Values estimated by a neural network for known or invented materials (not calculations).

With ML-r2SCAN, we obtain for BaPbSiS4 in P21/m a mean lattice thermal conductivity with one isotope of each element at 300 K by the Boltzmann equation in r2SCAN of 0.7 W/(m K).